Estimated by a model fitted to DFT

estimated HSE06 gives a complex of cadmium in place of one silicon atom and interstitial hydrogen in 4H-SiC [P63mc] a binding energy, neutral complex from neutral partners of 3.34 eV.
ML-estimated HSE06 predicts that As on O's site next to W on Ga's site in beta-Ga2O3 [C2/m] (remark: shallow levels aren't counted) has a thermodynamic charge transition level (+2/+1) from the valence band of 2.56 eV.
ML-estimated HSE06 gives the complex formed by a substitutional copper impurity at the germanium site and a substitutional vanadium impurity at the silicon site in zinc-blende Si0.5Ge0.5 (ordered alloy phase) (remark: shallow levels aren't counted) a (1-/2-) double acceptor level above the valence band of 0.69 eV.
ML-estimated HSE06 gives Be substituting for La as a nearest neighbour of Si on the O sublattice in rhombohedral LaAlO3 (remark: shallow levels aren't counted) a thermodynamic +5/+3 level above the valence band of 1.99 eV.
ML-HSE06 predicts that B on Mg's site next to La on Mg's site in MgO [Fm-3m] has a complex binding energy, B_Mg(-1) + La_Mg(+1) → B_Mg–La_Mg(0) of 1.2 eV.
estimated DFT-HSE06 gives a pair made of vanadium in an interstitial position and C in an interstitial position in Si a pair binding energy (C_i× + vanadium_i• -> (C_i–vanadium_i)•, positive means attraction) of 2.08 eV.
surrogate HSE06 predicts that La on the Al sublattice paired with Be at a site normally held by Al at nearest-neighbour distance in α-Al2O3 has a binding energy (positive if they attract) (Be_Al(+1) + La_Al(0) → Be_Al–La_Al(+1)) of 1.33 eV.
ML-HSE06 gives Cl occupying one O site directly beside the Na interstitial in wurtzite ZnO a binding energy when E_F lies at the conduction band's bottom of -0.43 eV.
ML-HSE06 gives the La_C-N_C complex in cubic diamond (C) a reaction energy gain for La_C(-1) + N_C(+1) → La_C–N_C(0) of 3.96 eV.
ML-HSE06 gives Cl on N's site next to Sc on Al's site in wurtzite AlN (remark: shallow levels aren't counted) a ε(+1/0) measured down from the conduction band edge of 0.82 eV.
ML-HSE06 predicts that Co interstitial in charge state +2 in HfO2 (polar orthorhombic) has a migration barrier of 2.59 eV.
ML-r2SCAN predicts that C(O) diffusing via V(O) with charge +2 in BeO [P63mc] (wurtzite) has a migration barrier of 2.81 eV.
ML-r2SCAN predicts that the Fe_Sn-V_Sn pair in charge state 0 in SnO2 (rutile) has a kinetic barrier to long-range diffusion of 3.44 eV.
ML-estimated HSE06 predicts that a complex of Si substituting for Hf and an extra Na atom between lattice sites at nearest-neighbour separation in Hf0.5Zr0.5O2 in hafnia's polar orthorhombic form, with Hf and Zr in alternate (001) planes has a binding energy (positive if they attract) (between neutral defects) of 1.3 eV.
ML-r2SCAN predicts that the 0 state of Pd on interstitial sites in tetragonal ZrO2 has a migration barrier of 1.29 eV.
estimated HSE06 predicts that Hf on Si's site next to Zn on Si's site in alpha-quartz SiO2 has an energy lowering upon pairing, Hf_Si(0) + Zn_Si(-2) → Hf_Si–Zn_Si(-2) of 0.04 eV.
estimated r2SCAN predicts that substitutional P on the Al sublattice diffusing with a Al vacancy [-1] in AlAs (zinc-blende) has a migration energy of 2.63 eV.
estimated HSE06 gives a vacant indium site next to a copper atom at an interstitial site in bixbyite In2O3 [Ia-3] (remark: shallow levels aren't counted) a 0/-1 level relative to the VBM of 1.84 eV.
surrogate r2SCAN predicts that Ar atom at an interstitial site with charge 0 in GaSb (zinc-blende) has a kinetic barrier to long-range diffusion of 0.98 eV.
ML-estimated HSE06 predicts that vacancy-mediated Zr diffusion in BAs [F-43m] (zinc-blende, on B's site, paired with a vacancy of B, charge 0) has an energy barrier for diffusion (excluding formation) of 3.95 eV.
ML-HSE06 gives a nearest-neighbor pair of a V_Ga vacancy and a Si_Ga substitution in InGaZnO4 [P2/m] (an ordered alloy) a pair binding energy (Si_Ga(+1) + v_Ga(0) → Si_Ga–v_Ga(+1)) of 0.59 eV.
surrogate HSE06 gives Zr on Sr's site next to interstitial vanadium (V, which isn't a vacancy) in tetragonal SrTiO3 [I4/mcm] (remark: shallow levels aren't counted) an E(0/1+) - E_VBM of 3.27 eV.
surrogate HSE06 gives the Te_Ge substitutional defect in the first coordination shell of one Na atom in an interstitial position in Ge-I (remark: shallow levels aren't counted) a (+3/+1) level measured from the valence band maximum of 0.41 eV.
ML-estimated HSE06 predicts that a missing N atom paired with a Li interstitial in wurtzite GaN (remark: shallow levels aren't counted) has a +2/+1 level relative to the VBM of 2.38 eV.
surrogate r2SCAN predicts that Se_Te with a neighbouring V_Te with charge 0 in ZnTe [F-43m] (zinc-blende) has a migration barrier of 2.05 eV.
ML-estimated HSE06 gives substitutional Be on the Zn site next to a single S vacancy in zinc-blende ZnS (remark: shallow levels aren't counted) a transition level below conduction band (-1/-2) of 0.04 eV.
surrogate HSE06 gives C on O's site next to Mn on Ti's site in rutile TiO2 a binding energy with pair and constituents neutral of 1.54 eV.
ML-HSE06 gives the 1NN complex of a single P atom replacing Ga with Ga at a site normally held by As in zinc-blende GaAs [F-43m] (remark: shallow levels aren't counted) a CBM-referenced depth of ε(+1/0) of 1.24 eV.
ML-HSE06 predicts that Ni at an interstitial site paired with a single S vacancy at nearest-neighbour distance in 2H-MoS2 [P63/mmc] has a reaction energy gain for v_S(0) + Ni_i(0) → v_S–Ni_i(0) of 1.35 eV.